# Predictions of a model fitted to DFT for possibly hypothetical materials (not calculations)

When the Si (111)/TiS3 (001) interface is calculated with ML-r2SCAN+rVV10 with HSE06 band edges, the valence offset (film less substrate) is 0.01 eV. We ran ML-r2SCAN+rVV10 with HSE06 band edges on the MgO (100)/FeBO3 (0001) interface and found that its valence offset (film less substrate) is 1.54 eV. When the Sr4P2O (001)/Ag2ZnSnS4 (103) interface is calculated with ML-r2SCAN+rVV10 with HSE06 band edges, the valence offset (film less substrate) is 0.48 eV. We ran ML-r2SCAN+rVV10 with HSE06 band edges on the PrOBr (001)/MgCl2 (0001) interface (remark: 4f levels left out) and found that its valence offset (film less substrate) is 1.36 eV. We ran ML-r2SCAN+rVV10 with HSE06 band edges on Cc Cu2SiSe3(010) on Fd-3m Si(100) and found that its valence offset (film less substrate) is -0.09 eV. When the YF3 (101)/CuGaSe2 (101) interface is calculated with ML-r2SCAN+rVV10 with HSE06 band edges, the valence offset (film less substrate) is -5.86 eV. We ran ML-r2SCAN+rVV10 with HSE06 band edges on the GaSb (111)B/Ba3P4 (110) interface and found that its valence offset (film less substrate) is 0.71 eV. We ran ML-r2SCAN+rVV10 with HSE06 band edges on the Mg2PN3 (100)/CoAl2O4 (111) interface and found that its valence offset (film less substrate) is 0.90 eV. When the AlP (110)/cubic CdS (110) interface is calculated with ML-r2SCAN+rVV10 with HSE06 band edges, the valence offset (film less substrate) is 0.63 eV. We ran ML-r2SCAN+rVV10 with HSE06 band edges on 6H SiC(10-10) on I-42d CdSnP2(110) and found that its valence offset (film less substrate) is -0.81 eV. We ran ML-r2SCAN+rVV10 with HSE06 band edges on the SiGe (110)/BiPO4 (10-10) interface and found that its valence offset (film less substrate) is 3.32 eV. We ran ML-r2SCAN+rVV10 with HSE06 band edges on the BeS (100)/ZnGa2O4 (100) interface and found that its valence offset (film less substrate) is 2.17 eV.